Calculated results with some random noise added

approximate HSE06 predicts that Sn at a site normally held by Hf next to the La-on-Hf substitution in monoclinic HfO2 in P21/c (remark: the host may rearrange around La_Hf(+2)) has a complex binding energy for total charge +2 of 0.62 eV.
approximate HSE06 gives substitutional Si on the Al site with one Y atom in place of a host Al atom as its nearest neighbour in wurtzite AlN a stabilization energy of the pair in Si_Al(+1) + Y_Al(0) → Si_Al–Y_Al(+1) of 0.08 eV.
approximate HSE06 gives nitrogen on the oxygen site next to a V_Ga vacancy in β-Ga2O3 (remark: N_O–v_Ga can rearrange into a lower defect; v_Ga(+2) can rearrange into a lower defect; the host may rearrange around v_Ga(+2); v_Ga can rearrange into a lower defect) an equilibrium binding energy at the host's own trapped hole's level of 6.01 eV.
approximate HSE06 gives Al on Zn's site next to Mg on Zn's site in crystalline InGaZnO4, with Ga and Zn ordered in rows a pair binding energy at total charge +1 of 0.2 eV.
approximate HSE06 predicts that Hf on the Si sublattice and a single O vacancy side by side in α-quartz SiO2 has an equilibrium binding energy at the conduction band's bottom of 0.46 eV.
approximate HSE06 gives a Mg_Zn substitution next to a Li atom at an interstitial site in wurtzite ZnO a complex binding energy with E_F at the valence band's top of 0.14 eV.
approximate HSE06 predicts that a complex of aluminum in place of one silicon atom and substitutional boron on the carbon sublattice in 4H-SiC has a complex binding energy, Al_Si(0) + B_C(0) → Al_Si–B_C(0) of 1.18 eV.
approximate HSE06 predicts that the 1NN complex of a single Zn atom replacing Si with the Ga-on-Si substitution in diamond cubic Si has a binding energy when E_F lies at mid-gap of 0.54 eV.